According to ML-r2SCAN+D3, a-Ge₀.₁₂Si₀.₁₁As₀.₁₆Te₀.₅₁Se₀.₁ (remark: a learned potential made the glass) has an estimated band gap excluding tail states of 1.15 eV.

According to ML-DFT-r2SCAN, tetragonal ordered Nb₀.₈Ta₀.₂Ti in P4/mmm has a shear modulus μ of 34.9 GPa.

At the ML model of a learned potential level, a-Si₀.₁Sb₀.₂₃Te₀.₂₃Se₀.₄₄ shows a mass density of 4.76 g/cm³.

At the ML-HSEsol level, YAlN2 in P21/c shows an ε(0) of 17.2.